Surrogate-model predictions

We ran ML-r²SCAN+rVV10 on the interface between Sb(0001) and rock salt-structured TaN(001) (remark: this method has passed no lab check, and failed one on pairs that react) and found that its work of separation (WoS) is 1.23 J m-2.
When Ce(001) on LiCl(001) (rock salt structure) is calculated with ML-r²SCAN+rVV10 (remark: this method failed a lab check: a work of adhesion's change between two substrates), the work of separation (WoS) is 0.38 J m-2.
We ran ML-r²SCAN+rVV10 on RuB₂(110) with a Pt(110) overlayer and found that its work of interfacial separation is 4.5 J m-2.
When IrF₃(011̄2) with a NaScO₂(0001) overlayer is calculated with ML-r²SCAN+rVV10, the work of interfacial separation is 0.93 J m-2.
When HfPdSn(110) with a Nb₂AlC(101̄0) overlayer is calculated with ML-r²SCAN+rVV10 (remark: this method failed a lab check: work of separation), the work of interfacial separation is 2.46 J m-2.
When MgMoN₂(0001) with a MoSe₂(0001) overlayer is calculated with ML-r²SCAN+rVV10, the work of interfacial separation is 1.09 J m-2.
We ran ML-r²SCAN+rVV10 on Ca₂Sn(100) with a Nb(110) overlayer (remark: this method failed a lab check: work of separation) and found that its work of interfacial separation is 1.46 J m-2.
We ran ML-r²SCAN+rVV10 on P-6m2 TaN(10-10) on P63/mmc Sr(0001) and found that its work of interfacial separation is 2.05 J m-2.